To the reader: each result here is what a machine-learned model estimates the named functional would give, not a calculation or measurement. Some random noise has been added.

We report the surrogate r2SCAN+rVV10 relaxed work of separation (cost per unit area of detaching the film, with the impurity on the more favourable face) for a layer of Cu(111) on a substrate of N-terminated tungsten carbide-structured TaN(0001) with carbon at an areal density of 5.8 nm^-2 sandwiched between them (remark: this method has passed no lab check, and failed one on pairs that react) as 2.97 J/m².
The surrogate r2SCAN+rVV10 prediction for the work of separation (relaxed, with the impurity staying on whichever surface gives the lower energy) of the Bi(0001)-on-MgB-terminated MgB₂(10-14) interface carrying a sheet density of 7.8e14 boron atoms per cm² (remark: this method has passed no lab check, and failed one on pairs that react) is about 0.4 J/m².
For the Co(0001)/PtCoO₂(01-12) boundary decorated with an amount of hydrogen equivalent to 2/3 ML (remark: this method has passed no lab check, and failed one on pairs that react), we find the surrogate r2SCAN+rVV10 work of separation (relaxed separated slabs minus the joined interface, per unit area, with the impurity on its preferred side) to be 1.56 J/m².
For a system consisting of Re(0001) in contact with MoC(10-10) across an interface containing 8.6 atoms/nm² of nitrogen (remark: this method has passed no lab check, and failed one on pairs that react), the surrogate r2SCAN+rVV10 relaxed work of separation (impurity left on the energetically preferred surface) is 2.3 J/m².
With exchange and correlation described by surrogate r²SCAN, the relaxed interfacial work of separation for Cu(111) in contact with Li₂SiO₃(100) across an interface containing 2.7e14 hydrogen atoms per square centimetre (remark: not checked against measurements) is 0.3 J/m².
Q: What is the surrogate r²SCAN relaxed interfacial work of separation for the Fe(110)/PdCoO₂(01-12) interface with 3.5 chlorine atoms per square nanometre (remark: not checked against measurements)? A: 0.6 J/m².
The short answer is that the surrogate r2SCAN+rVV10 work of adhesion (energy per area to part the interface into relaxed surfaces, leaving the impurity where the energy is lower) for a film of Pd(001) on Sr-terminated SrHfO₃(101) with 13.6 atoms of chlorine per square nanometre at the interface (remark: this method failed a lab check: a work of adhesion's change between two substrates) is 1.35 J/m².
Turning to Os(0001) on tetragonal zirconia-structured ZrO₂(101) with 0.57 ML of phosphorus where the two meet (remark: this method failed a lab check: a work of adhesion's change between two substrates), the surrogate r2SCAN+rVV10 work of separation amounts to 1.32 J/m².
The relaxed adhesion energy (work per area to split the interface, minimized over which surface keeps the impurity) obtained with surrogate r²SCAN for a layer of Sc(0001) on a substrate of TaN-terminated ε-TaN-structured TaN(0001) with a sheet density of 1.3e15 chlorine atoms per cm² sandwiched between them (remark: not checked against measurements) is 0.2 J/m².
We consider the interface between Ag(111) and YB₆(111) containing manganese at 0.92 monolayer coverage (remark: not checked against measurements), for which the surrogate r²SCAN relaxed work of separation (cost per unit area of detaching the film, with the impurity on the more favourable face) is 2.6 J/m².
The surrogate r²SCAN result for the relaxed adhesion energy (work per area to split the interface, minimized over which surface keeps the impurity) of W(110) bonded to WO₂(111) with 9.1 atoms/nm² of titanium in between (remark: not checked against measurements) is 3.13 J/m².
What does surrogate r2SCAN+rVV10 give for the relaxed interfacial work of separation of TaSi₂(11-21) coated with Au(111), with a sheet density of 1.0e15 titanium atoms per cm² at the boundary (remark: this method has passed no lab check, and failed one on pairs that react)? 4.4 J/m².
Surrogate r2SCAN+rVV10 | an interface holding zirconium at 9.7 atoms per nm² between In(101) and Ni₂Si(210) (remark: this method has passed no lab check, and failed one on pairs that react) | relaxed work of adhesion | 2.9 J/m²
Using surrogate r²SCAN, we find that the relaxed adhesion energy (work per area to split the interface, minimized over which surface keeps the impurity) for a layer of Nb(110) on a substrate of HfSi(210) with 1.0e15 fluorine atoms per square centimetre sandwiched between them (remark: not checked against measurements) is about 0.8 J/m².
